Surrogate-model predictions

compound & method & remark & work of separation W_sep [J m-2] \\
\hline
MoB(110) with a RuAl(110) overlayer & ML-r2SCAN+rVV10 & this method has passed no lab check, and failed one on pairs that react & 4.1 \\